Approximate values from a learned model for materials that may not exist (not first-principles results).

ZnAl2Br8 (space group C2/m) by ML-hybrid DFT (HSE06) → estimated electronic band gap 4.6 eV
Al4GaCo2Au2Cl22 (space group P-1) by ML-hybrid DFT (HSE06) → estimated electronic band gap 1.9 eV